These calculated values have been blurred a little, so none is exact

Crystal; Space group; System; Theory; Remark; Result
sapphire (Al2O3); -; Ge on Al's site next to Zr on Al's site; approximate HSE06; "some electrons of Ge_Al–Zr_Al(-3) may be the host's own; some electrons of Ge_Al–Zr_Al(-4) may be the host's own; Ge_Al–Zr_Al(-4) may not be converged; the host may rearrange around Ge_Al–Zr_Al(-4)"; position of the -3/-4 level above the VBM 8.33 eV
rock-salt MgO; -; O vacancy; approximate HSE06; -; +2/+1 level relative to the VBM 2.76 eV
α-quartz SiO2; -; empty O lattice site adjacent to one As atom in place of a host Si atom; approximate HSE06; "As_Si–v_O(+3) may not be converged; the host may rearrange around As_Si–v_O(+2); As_Si–v_O(+2) may not be converged; at or just beyond a band edge in HSE06"; +3/+2 ionization level above the VBM -0.57 eV
wurtzite ZnO; P63mc; Li_Zn substitution paired with Li at a Zn site; approximate HSE06; -; thermodynamic 0/-1 level above the valence band 0.16 eV